Machine-learning estimates, not calculations

alpha-quartz GeO2, Ga–In complex (Ga_Ge–In_Ge) by estimated HSE06 => binding energy (positive if they attract) (Ga_Ge(0) + In_Ge(+1) → Ga_Ge–In_Ge(+1)) 0.95 eV
4H-SiC, Bi–Si complex (Bi_Si–Si_i) by estimated HSE06 => binding energy (positive if they attract) (Bi_Si(+1) + Si_i(0) → Bi_Si–Si_i(+1)) 0.86 eV
InGaZnO4 (P2/m), Mg on Ga's site next to Y on In's site, an ordered alloy by surrogate HSE06 => binding energy (positive if they attract) (Mg_Ga(+1) + Y_In(0) → Mg_Ga–Y_In(+1)) 0.15 eV
ordered Hf0.5Zr0.5O2 (Pc), Al–Sr complex (Al_Zr–Sr_Zr), ordered alloy structure by ML-HSE06 => binding energy (positive if they attract) (Al_Zr(0) + Sr_Zr(0) → Al_Zr–Sr_Zr(0)) 1.36 eV
wurtzite BeO, B–B complex (B_Be–B_Be) by ML-estimated HSE06 => binding energy (positive if they attract) (B_Be(-1) + B_Be(-1) → B_Be–B_Be(-2)) 1.24 eV
zincblende GaAs (F-43m), complex of a Mg-on-Ga substitution and an interstitial vanadium atom by estimated HSE06 => binding energy (positive if they attract) (Mg_Ga(-1) + vanadium_i(+1) → Mg_Ga–vanadium_i(0)) 0.54 eV
wurtzite ZnO, Y–Li complex (Y_Zn–Li_i) by estimated HSE06 => binding energy (positive if they attract) (Y_Zn(+1) + Li_i(+1) → Y_Zn–Li_i(+2)) -0.39 eV
tetragonal SrTiO3 (I4/mcm), Al on Ti's site next to N on O's site by ML-estimated HSE06 => binding energy (positive if they attract) (Al_Ti(-1) + N_O(+7) → Al_Ti–N_O(+6)) 1.26 eV
hexagonal La2O3, In–O complex (In_La–O_i) by ML-estimated HSE06 => binding energy (positive if they attract) (In_La(0) + O_i(-2) → In_La–O_i(-2)) 0.53 eV
cassiterite (SnO2), Cl–Ta complex (Cl_O–Ta_Sn) by ML-HSE06 => binding energy (positive if they attract) (Fermi level at the conduction band's bottom) -0.48 eV
monoclinic ZrO2 (P21/c), Sb on Zr's site next to Ti on Zr's site by ML-estimated HSE06 => binding energy (positive if they attract) (Sb_Zr(+1) + Ti_Zr(+1) → Sb_Zr–Ti_Zr(+2)) 0.02 eV
c-Si, Pd–vacancy complex (Pd_Si–V_Si) by ML-predicted HSE06 => binding energy (positive if they attract) (Fermi level at mid-gap) 2.93 eV
alpha-Al2O3 (R-3c), B on Al's site next to N on O's site by ML-estimated HSE06 => binding energy (positive if they attract) (B_Al(0) + N_O(+1) → B_Al–N_O(+1)) 1.35 eV
fluorite CeO2, Ba–Sc complex (Ba_Ce–Sc_Ce) by estimated HSE06 => binding energy (positive if they attract) (Ba_Ce(0) + Sc_Ce(-1) → Ba_Ce–Sc_Ce(-1)) 1.01 eV
zincblende AlAs, Ga–Ta complex (Ga_As–Ta_Al) by ML-estimated HSE06 => binding energy (positive if they attract) (Ga_As(0) + Ta_Al(+2) → Ga_As–Ta_Al(+2)) 0.57 eV
wurtzite AlN, Ca–Mn complex (Ca_Al–Mn_Al) by ML-predicted HSE06 => binding energy (positive if they attract) (between neutral defects) 1.13 eV
bixbyite In2O3 (Ia-3), Cu on In's site next to interstitial Na by surrogate HSE06 => binding energy (positive if they attract) (Cu_In(-2) + Na_i(+1) → Cu_In–Na_i(-1)) 1.33 eV
beta-Ga2O3 (C2/m), vacancy of O next to interstitial Co by surrogate HSE06 => binding energy (positive if they attract) (between neutral defects) 0.36 eV
wurtzite GaN, C–Hf complex (C_N–Hf_Ga) by ML-HSE06 => binding energy (positive if they attract) (C_N(0) + Hf_Ga(+1) → C_N–Hf_Ga(+1)) 0.03 eV
zincblende GaP (F-43m), F–La complex (F_P–La_Ga) by ML-estimated HSE06 => binding energy (positive if they attract) (Fermi level at the valence band's top) 1.08 eV
Ge-I, complex of an interstitial Li atom and an interstitial vanadium atom by estimated HSE06 => binding energy (positive if they attract) (Li_i(+1) + vanadium_i(0) + e⁻ → Li_i–vanadium_i(0)) 0.51 eV
cubic diamond (C), As–Ga complex (As_C–Ga_C) by ML-predicted HSE06 => binding energy (positive if they attract) (As_C(+1) + Ga_C(+1) → As_C–Ga_C(+2)) 0.09 eV
HfO2 (Pca21), K on Hf's site next to Mg on Hf's site by ML-predicted HSE06 => binding energy (positive if they attract) (Fermi level at the conduction band's bottom) -0.65 eV
beta-Si3N4, Ti–Mn complex (Ti_Si–Mn_i) by ML-estimated HSE06 => binding energy (positive if they attract) (Ti_Si(-1) + Mn_i(0) → Ti_Si–Mn_i(-1)) 0.89 eV
2H-WS2, Mg–Te complex (Mg_W–Te_S) by ML-estimated HSE06 => binding energy (positive if they attract) (Fermi level at mid-gap) 0.34 eV
cubic Y2O3 (Ia-3), Si on Y's site next to interstitial Co by estimated HSE06 => binding energy (positive if they attract) (Si_Y(+1) + Co_i(+1) → Si_Y–Co_i(+2)) 0.61 eV
cuprite (Cu2O), Na–S complex (Na_Cu–S_O) by ML-predicted HSE06 => binding energy (positive if they attract) (Fermi level at the valence band's top) 0.16 eV
alpha-quartz SiO2 (P3221), Ga–Zn complex (Ga_Si–Zn_Si) by surrogate HSE06 => binding energy (positive if they attract) (Ga_Si(-1) + Zn_Si(-1) → Ga_Si–Zn_Si(-2)) -0.27 eV
rutile TiO2 (P42/mnm), Ga on Ti's site next to interstitial Mn by surrogate HSE06 => binding energy (positive if they attract) (Ga_Ti(-1) + Mn_i(0) → Ga_Ti–Mn_i(-1)) 0.23 eV
zincblende Si0.5Ge0.5 (F-43m), vacancy–Mn complex (V_Si–Mn_i), ordered alloy structure by estimated HSE06 => binding energy (positive if they attract) (v_Si(-2) + Mn_i(0) → v_Si–Mn_i(-2)) 2.31 eV
CaF2 (Fm-3m), Sc–Cl complex (Sc_Ca–Cl_i) by estimated HSE06 => binding energy (positive if they attract) (Sc_Ca(0) + Cl_i(-1) → Sc_Ca–Cl_i(-1)) 0.55 eV